amorphous Ti<sub>0.82</sub>Ba<sub>0.1</sub>Mg<sub>0.08</sub>O<sub>0.91</sub>N<sub>0.607</sub> / ML-r2SCAN meta-GGA (remark: a learned potential made the glass) / static dielectric constant 29.8
amorphous As<sub>51</sub>Te<sub>28</sub>Se<sub>21</sub> / ML-r2SCAN meta-GGA (remark: a learned potential made the glass) / static dielectric constant 17.8
amorphous 55Ta<sub>2</sub>O<sub>5</sub>-29.5HfO<sub>2</sub>-15.5ZrO<sub>2</sub> (mol%) / ML-r2SCAN meta-GGA (remark: a learned potential made the glass) / static dielectric constant 18.9
amorphous 44.4Al<sub>2</sub>O<sub>3</sub>-41.3SiO<sub>2</sub>-14.3Nb<sub>2</sub>O<sub>5</sub> (mol%) / ML-r2SCAN meta-GGA (remark: a learned potential made the glass) / static dielectric constant 8.5
amorphous 61.7Al<sub>2</sub>O<sub>3</sub>-26.1BaO-12.2Ta<sub>2</sub>O<sub>5</sub> (mol%) / ML-r2SCAN meta-GGA (remark: a learned potential made the glass) / static dielectric constant 10.5
amorphous 70.9Nb<sub>2</sub>O<sub>5</sub>-29.1MgO (mol%) / ML-r2SCAN meta-GGA (remark: a learned potential made the glass) / static dielectric constant 21.5
amorphous Si48Ge9Te43 / ML-r2SCAN meta-GGA (remark: a learned potential made the glass) / static dielectric constant 13.8
amorphous Si<sub>94</sub>H<sub>6</sub> (2.167 g/cc) / ML-r2SCAN meta-GGA (remark: a learned potential made the glass) / static dielectric constant 15.2
amorphous La15Ge13Se56Te16 / ML-r2SCAN meta-GGA (remark: a learned potential made the glass) / static dielectric constant 16.8
amorphous 88.3GeO<sub>2</sub>-10.1Al<sub>2</sub>O<sub>3</sub>-1.7Ga<sub>2</sub>O<sub>3</sub> (mol%) / ML-r2SCAN meta-GGA (remark: a learned potential made the glass) / static dielectric constant 6.33
amorphous 67.5TiO<sub>2</sub>-32.5Sc<sub>2</sub>O<sub>3</sub> (mol%) / ML-r2SCAN meta-GGA (remark: a learned potential made the glass) / static dielectric constant 25.8
amorphous Si<sub>0.91</sub>Bi<sub>0.09</sub>O<sub>0.69</sub>N<sub>0.843</sub> / ML-r2SCAN meta-GGA (remark: a learned potential made the glass) / static dielectric constant 7.7
amorphous YO<sub>0.072</sub>N<sub>0.952</sub> / ML-r2SCAN meta-GGA (remark: a learned potential made the glass) / static dielectric constant 20.6
amorphous 76Nb<sub>2</sub>O<sub>5</sub>-12Sc<sub>2</sub>O<sub>3</sub>-12Ta<sub>2</sub>O<sub>5</sub> (mol%) / ML-r2SCAN meta-GGA (remark: a learned potential made the glass) / static dielectric constant 22.1
amorphous 65.8SiO<sub>2</sub>-19.5Ga<sub>2</sub>O<sub>3</sub>-14.8P<sub>2</sub>O<sub>5</sub> (mol%) / ML-r2SCAN meta-GGA (remark: a learned potential made the glass) / static dielectric constant 5.04
amorphous 67SrO-29.9TiO<sub>2</sub>-3.1Nb<sub>2</sub>O<sub>5</sub> (mol%) / ML-r2SCAN meta-GGA (remark: a learned potential made the glass) / static dielectric constant 14.6